Machine-learning estimates, not calculations

We ran ML-r2SCAN on the -1 state of I(i) in rock-salt MgO and found that its long-range migration barrier is 1.71 eV.

We ran ML-HSE06 on Ge occupying one Zr site and Lu at a site normally held by Zr on neighbouring sites in monoclinic ZrO2 (space group P21/c) and found that its binding energy (positive if they attract) (between neutral defects) is 0.59 eV.

We ran ML-predicted HSE06 on Be at an Al site paired with a H interstitial in alpha-Al2O3 (space group R-3c) (remark: shallow levels aren't counted) and found that its ε(0/-2) referenced to the valence band edge is 6.25 eV.

When P on the In site next to substitutional Zr on the In sublattice in zinc-blende InP is calculated with estimated HSE06, the fixed-charge binding energy (q = +1) is 0.29 eV.